ML-r2SCAN predicts that Al<sub>2</sub>Rh<sub>2</sub>Ga<sub>3</sub> (#12) has a density of states at the Fermi level of 0.27 per eV per atom.

ML-r2SCAN gives Y<sub>2</sub>Ir<sub>5</sub>B<sub>2</sub>Sb (#6) a density of states at the Fermi level of 0.25 per eV per atom.

ML-r2SCAN gives NbNi<sub>9</sub>Sb<sub>6</sub>Ru<sub>2</sub> (#11) a density of states at the Fermi level of 0.57 per eV per atom.

ML-r2SCAN predicts that La<sub>5</sub>Mg<sub>2</sub>In<sub>6</sub>GaSn<sub>8</sub> (#12) has a density of states at the Fermi level of 0.44 per eV per atom.

ML-r2SCAN predicts that Mg<sub>20</sub>Cu<sub>9</sub>Si<sub>10</sub>Ag<sub>9</sub> (#189) has a density of states at the Fermi level of 0.23 per eV per atom.

ML-r2SCAN predicts that Ca<sub>3</sub>V<sub>2</sub>TaN<sub>6</sub> (#12) has a density of states at the Fermi level of 0.29 per eV per atom.

ML-r2SCAN gives Ti<sub>2</sub>PtAu (#11) a density of states at the Fermi level of 0.63 per eV per atom.

ML-r2SCAN gives LaY<sub>3</sub>Mg<sub>9</sub>Al<sub>15</sub>Co<sub>8</sub> (#10) a density of states at the Fermi level of 0.41 per eV per atom.

ML-r2SCAN predicts that Sc5Ru2Te (I4/mcm) has a density of states at the Fermi level of 0.8 per eV per atom.

ML-r2SCAN gives TiPt<sub>9</sub>Ga<sub>2</sub> (#123) a density of states at the Fermi level of 0.56 per eV per atom.

ML-r2SCAN predicts that Sc2ZnAl5 (Pbam) has a density of states at the Fermi level of 0.27 per eV per atom.

ML-r2SCAN gives SrRuSi<sub>3</sub> (#10) a density of states at the Fermi level of 0.37 per eV per atom.

ML-r2SCAN+rVV10 predicts that Sr<sub>4</sub>La<sub>2</sub>B<sub>3</sub>O<sub>2</sub> (#139) has a density of states at the Fermi level of 0.46 per eV per atom.

ML-r2SCAN predicts that VN (#187) has a density of states at the Fermi level of 0.09 per eV per atom.

ML-r2SCAN gives Sc3Zn24Ga5MoRh18 (Cmmm) a density of states at the Fermi level of 0.30 per eV per atom.

ML-r2SCAN gives La<sub>2</sub>BiTe<sub>2</sub> (#139) a density of states at the Fermi level of 0.24 per eV per atom.